MoS<sub>2</sub> in R3m, Mo-site Fe, growth conditions giving the lowest defect formation energy by ML-r2SCAN+rVV10 with HSE06 band edges (remark: further charges may be stable) → formation energy (E<sub>F</sub> = E<sub>g</sub>/2) 2.03 eV
GaAuAl<sub>2</sub>S<sub>4</sub> in I-42m, Au monovacancy, growth conditions giving the lowest defect formation energy by ML-r2SCAN with HSE06 band edges (remark: further charges may be stable) → formation energy (E<sub>F</sub> = E<sub>g</sub>/2) -0.30 eV
Cu<sub>4</sub>V<sub>6</sub>O<sub>19</sub> in P-1, native Cu interstitial, growth conditions giving the lowest defect formation energy by ML-r2SCAN with HSE06 band edges (remark: further charges may be stable) → formation energy (E<sub>F</sub> = E<sub>g</sub>/2) 0.20 eV
CaCuSF in P4/nmm, S-site N, growth conditions giving the lowest defect formation energy by ML-r2SCAN with HSE06 band edges (remark: further charges may be stable) → formation energy (E<sub>F</sub> = E<sub>g</sub>/2) 3.63 eV
Ca2SbPO7 in C2/m, interstitial Ca, in the growth that favours it most by ML-r2SCAN with HSE06 band edges (remark: further charges may be stable) → formation energy (E<sub>F</sub> = E<sub>g</sub>/2) 3.37 eV
La<sub>3</sub>YO<sub>6</sub> in R-3, Mg at an interstitial site by an ML model of the study of a defect (r2SCAN, against HSE06's band edges) (remark: further charges may be stable) → defect formation energy for a midgap Fermi level, minimized over the allowed atomic chemical potentials -1.09 eV
Ag<sub>2</sub>GaAlTe<sub>4</sub> in I-4, Ag antisite on the Ga site, growth conditions giving the lowest defect formation energy by ML-r2SCAN+rVV10 with HSE06 band edges (remark: further charges may be stable) → formation energy (E<sub>F</sub> = E<sub>g</sub>/2) 0.50 eV
Ba<sub>4</sub>MgGe<sub>2</sub>N<sub>6</sub> in Fddd, N-site O, growth conditions giving the lowest defect formation energy by ML-r2SCAN with HSE06 band edges (remark: further charges may be stable) → formation energy (E<sub>F</sub> = E<sub>g</sub>/2) 0.49 eV
SiO<sub>2</sub> in Ibam, Si-site Nb by an ML model of the study of a defect (r2SCAN, against HSE06's band edges, with one trapped carrier's self-interaction removed) (remark: further charges may be stable) → defect formation energy for a midgap Fermi level, minimized over the allowed atomic chemical potentials 1.96 eV
CuBS<sub>2</sub> in R3m, S monovacancy, growth conditions giving the lowest defect formation energy by ML-r2SCAN with HSE06 band edges (remark: further charges may be stable) → formation energy (E<sub>F</sub> = E<sub>g</sub>/2) 1.65 eV
PdS in P4<sub>2</sub>/m, S-site O, growth conditions giving the lowest defect formation energy by ML-r2SCAN with HSE06 band edges (remark: further charges may be stable) → formation energy (E<sub>F</sub> = E<sub>g</sub>/2) 0.63 eV
AgInSeS in Cc, In-site Sn, growth conditions giving the lowest defect formation energy by ML-r2SCAN+rVV10 with HSE06 band edges (remark: further charges may be stable) → formation energy (E<sub>F</sub> = E<sub>g</sub>/2) 0.27 eV
BeTe in P63mc, Sb on Te's site by an ML model of the study of a defect (r2SCAN+rVV10, against HSE06's band edges) (remark: further charges may be stable) → defect formation energy for a midgap Fermi level, minimized over the allowed atomic chemical potentials 0.12 eV
Cd2SSe in I-42d, Cd vacancy, in the growth that favours it most by ML-r2SCAN+rVV10 with HSE06 band edges (remark: further charges may be stable) → formation energy (E<sub>F</sub> = E<sub>g</sub>/2) 2.06 eV
Sb<sub>2</sub>TeSe<sub>2</sub> in R3m, Sb-site As, growth conditions giving the lowest defect formation energy by ML-r2SCAN+rVV10 with HSE06 band edges (remark: further charges may be stable) → formation energy (E<sub>F</sub> = E<sub>g</sub>/2) 0.07 eV
RaMo<sub>3</sub>O<sub>10</sub> in P2<sub>1</sub>/c, native Ra interstitial, growth conditions giving the lowest defect formation energy by ML-r2SCAN with HSE06 band edges (remark: further charges may be stable) → formation energy (E<sub>F</sub> = E<sub>g</sub>/2) 2.39 eV
LuBiO<sub>3</sub> in Pnma, Lu-site Tc, growth conditions giving the lowest defect formation energy by ML-r2SCAN with HSE06 band edges (remark: further charges may be stable) → formation energy (E<sub>F</sub> = E<sub>g</sub>/2) 1.12 eV
IrSiS in P2<sub>1</sub>/c, S-site Cl, growth conditions giving the lowest defect formation energy by ML-r2SCAN with HSE06 band edges (remark: further charges may be stable) → formation energy (E<sub>F</sub> = E<sub>g</sub>/2) 1.69 eV
SiC in F-43m, interstitial Li by an ML model of the study of a defect (r2SCAN, against HSE06's band edges) (remark: further charges may be stable) → defect formation energy for a midgap Fermi level, minimized over the allowed atomic chemical potentials 0.83 eV
K<sub>2</sub>CaHfSe<sub>4</sub> in P2/m, H at an interstitial site, growth conditions giving the lowest defect formation energy by ML-r2SCAN+rVV10 with HSE06 band edges (remark: further charges may be stable) → formation energy (E<sub>F</sub> = E<sub>g</sub>/2) 1.46 eV
Ag<sub>4</sub>MgSi<sub>2</sub>S<sub>7</sub> in Cc, Mg monovacancy, growth conditions giving the lowest defect formation energy by ML-r2SCAN with HSE06 band edges (remark: further charges may be stable) → formation energy (E<sub>F</sub> = E<sub>g</sub>/2) -0.09 eV
NdCrOTe in P4/nmm, O monovacancy, growth conditions giving the lowest defect formation energy by ML-r2SCAN with HSE06 band edges (remark: further charges may be stable) → formation energy (E<sub>F</sub> = E<sub>g</sub>/2) 1.35 eV
Ba<sub>5</sub>Pt<sub>2</sub>O<sub>9</sub> in P321, Ba-site Dy, growth conditions giving the lowest defect formation energy by ML-r2SCAN with HSE06 band edges (remark: further charges may be stable) → formation energy (E<sub>F</sub> = E<sub>g</sub>/2) 0.97 eV